crystal & symmetry & case & theory & result \\
\hline
IrBaIn$_{4}$ & No. 123 & - & ML-r2SCAN, from the Fermi surface & mean plasma frequency 4.2 eV \\
yttrium orthotantalate (YTaO$_{4}$) & No. 14 & $\mathrm{v_{O}}$ migration, ion charge: -2, path: the easiest & ML-r2SCAN on a learned potential's paths & migration barrier 0.7 eV \\